Machine-learning estimates, not calculations

Within estimated HSE06, the (Sc(Si)–Nᵢ) defect complex in 4H-carborundum in P6₃mc, hexagonal is found to have a complex binding energy for (Sc(Si)-Nᵢ)⁻² from Sc(Si)⁻¹ + Nᵢ⁻¹ (> 0 is attractive) of 0.16 eV. Within estimated HSE06, the (O(As)–P(As)) defect complex in ZB gallium monoarsenide is found to have a complex binding energy for E_F = E_v + E_g/2 (> 0 is attractive) of 0.1 eV. Within estimated HSE06, the (Ca(Zr)–In(Zr)) defect complex in monoclinic zirconium(IV) oxide is found to have a complex binding energy for (Ca(Zr)-In(Zr))⁻¹ from Ca(Zr)⁰ + In(Zr)⁻¹ (> 0 is attractive) of 0.57 eV. The (Cl(N)–Si(B)) defect complex in h-boron nitride in P6₃/mmc, hexagonal was studied in ML-HSE06, where its complex binding energy for n-type limit, E_F = E_c (> 0 is attractive) equals 1.34 eV. The (N(Ge)–Sn(Ge)) defect complex in zinc-blende GeSi in F4̄3m, cubic (ordered alloy structure) was studied in estimated HSE06, where its complex binding energy for (N(Ge)-Sn(Ge))⁰ from N(Ge)⁰ + Sn(Ge)⁰ (> 0 is attractive) equals 0.23 eV. Within ML-estimated HSE06, the (Sn(Al)–W(Al)) defect complex in alpha-aluminum(III) oxide is found to have a complex binding energy for n-type limit, E_F = E_c (> 0 is attractive) of 0.2 eV. Within ML-predicted HSE06, C on Ge's site next to Ga on Ge's site in α-quartz GeO2 in P3121 is found to have a complex binding energy for (C(Ge)-Ga(Ge))⁺¹ from C(Ge)⁺¹ + Ga(Ge)⁰ (> 0 is attractive) of 0.84 eV. The (As(N)–Nᵢ) defect complex in 2H-aluminium nitride was studied in ML-estimated HSE06, where its complex binding energy for neutral defects (> 0 is attractive) equals 0.61 eV. Within ML-predicted HSE06, the (Nb(Ga)–Ta(Ga)) defect complex in monoclinic gallium sesquioxide is found to have a complex binding energy for (Nb(Ga)-Ta(Ga))⁰ from Nb(Ga)⁰ + Ta(Ga)⁰ (> 0 is attractive) of 0.29 eV. Within surrogate HSE06, the (Be(In)–Y(In)) defect complex in zinc-blende indium monophosphide is found to have a complex binding energy for neutral defects (> 0 is attractive) of 0.1 eV. The (C(La)–S(O)) defect complex in hexagonal lanthanum sesquioxide was studied in surrogate HSE06, where its complex binding energy for (C(La)-S(O))⁺⁷ from C(La)⁺¹ + S(O)⁺⁶ (> 0 is attractive) equals 2.12 eV. The (Ge(W)–La(W)) defect complex in 2H-tungsten(IV) sulfide in P6₃/mmc, hexagonal was studied in ML-predicted HSE06, where its complex binding energy for (Ge(W)-La(W))⁻³ from Ge(W)⁻² + La(W)⁻¹ (> 0 is attractive) equals -0.58 eV. The (Ca(Hf)–Ta(Hf)) defect complex in ferroelectric orthorhombic hafnium(IV) oxide was studied in estimated HSE06, where its complex binding energy for (Ca(Hf)-Ta(Hf))⁻² from Ca(Hf)⁻² + Ta(Hf)⁰ (> 0 is attractive) equals 0.16 eV. Within surrogate HSE06, the (Sn(Si)–Zn(Si)) defect complex in beta-trisilicon tetranitride in P6₃/m, hexagonal is found to have a complex binding energy for neutral defects (> 0 is attractive) of 0.22 eV. The (La(Hf)–Sc(Si)) defect complex in hafnon (hafnium(IV) silicate) was studied in ML-HSE06, where its complex binding energy for neutral defects (> 0 is attractive) equals 0.36 eV. The (F(O)–Niᵢ) defect complex in cubic yttrium sesquioxide in Ia3̄, cubic was studied in surrogate HSE06, where its complex binding energy for (F(O)-Niᵢ)⁻² from F(O)⁻¹ + Niᵢ⁻¹ (> 0 is attractive) equals 0.53 eV.